These calculated values have been blurred a little, so none is exact

{"compound": "α-Al2O3", "system": "Si-for-Al substitution complexed with an O interstitial", "method": "approximate HSE", "binding energy (positive if they attract) (Si_Al(+1) + O_i(+1) → Si_Al–O_i(+2)) [eV]": 0.35}
{"compound": "w-AlN", "system": "B-for-Al substitution complexed with a S-for-N substitution", "method": "approximate HSE", "transition level above valence band (+1/-1) [eV]": 5.27}
{"compound": "HfO2", "space_group": "Pca21", "system": "Si on Hf's site next to Si on Hf's site", "method": "approximate HSE", "binding energy (positive if they attract) (Si_Hf(-1) + Si_Hf(-1) → Si_Hf–Si_Hf(-2)) [eV]": 2.08}
{"compound": "zincite (ZnO)", "system": "Cu-for-Zn substitution complexed with a Li-for-Zn substitution", "method": "approximate HSE", "remark": "Li_Zn probably holds its hole too weakly here", "binding energy (positive if they attract) (Cu_Zn(+1) + Li_Zn(-1) → Cu_Zn–Li_Zn(0)) [eV]": 0.46}
{"compound": "zinc-blende ZnSe", "space_group": "F-43m", "system": "Li-for-Zn substitution complexed with the Se vacancy", "method": "approximate HSE", "binding energy (positive if they attract) (between neutral defects) [eV]": 1.65}
{"compound": "diamond cubic Si", "system": "substitutional Ga complexed with substitutional P", "method": "approximate HSE", "binding energy (positive if they attract) (Fermi level at the valence band's top) [eV]": 0.94}
{"compound": "4H-SiC", "space_group": "P63mc", "system": "Si vacancy", "method": "approximate HSE", "remark": "v_Si(-4) may not be converged; v_Si can rearrange into a lower defect", "transition level above valence band (-3/-4) [eV]": 2.86}
{"compound": "C", "space_group": "Fd-3m", "system": "substitutional Mg complexed with substitutional O", "method": "approximate HSE", "binding energy (positive if they attract) (between neutral defects) [eV]": 6.08}
{"compound": "CdTe", "space_group": "F-43m", "system": "interstitial Si diffusion, zinc-blende, q = +2", "method": "approximate r²SCAN", "migration barrier (in all three dimensions) [eV]": 0.97}
{"compound": "WSe2", "space_group": "P63/mmc", "system": "Ca migration by the interstitial mechanism, bulk 2H, charge +2", "method": "approximate r²SCAN", "remark": "r2SCAN's barrier changed by -0.26 eV from the smaller supercell to the larger, so it may not be converged in the cell's size", "migration barrier (within the (0 0 1) plane) [eV]": 2.06}
{"compound": "InGaZnO4", "space_group": "P2/m", "system": "N-for-O substitution complexed with the In vacancy, compositionally ordered alloy", "method": "approximate HSE", "remark": "N_O–v_In(+4) may not be converged; N_O–v_In(+2) may not be converged", "transition level above valence band (+4/+2) [eV]": 0.91}
{"compound": "monoclinic ZrO2", "system": "Ge-for-Zr substitution complexed with a Mg-for-Zr substitution", "method": "approximate HSE", "transition level above valence band (-2/-4) [eV]": 4.21}
{"compound": "bixbyite In2O3", "system": "Hf-for-In substitution complexed with a N-for-O substitution", "method": "approximate HSE", "remark": "Hf_In–N_O(+3) has rearranged away from the named sites", "transition level above valence band (+3/+2) [eV]": 0.68}
{"compound": "hafnon (HfSiO4)", "system": "B-for-Si substitution complexed with a Si-on-Hf antisite defect", "method": "approximate HSE", "transition level above valence band (-1/-2) [eV]": 6.09}
{"compound": "CuAu-type InGaAs2", "system": "Si-for-In substitution complexed with the In vacancy, compositionally ordered alloy", "method": "approximate HSE", "remark": "v_In can rearrange into a lower defect", "binding energy (positive if they attract) (Si_In(+1) + v_In(-2) + e⁻ → Si_In–v_In(-2)) [eV]": 0.99}
{"compound": "SnO2", "space_group": "P42/mnm", "system": "diffusion of the Ge_Sn-V_Sn complex, rutile, q = -4", "method": "approximate HSE", "remark": "r2SCAN's barrier changed by -0.31 eV from the smaller supercell to the larger, so it may not be converged in the cell's size", "migration barrier (in all three dimensions) [eV]": 2.83}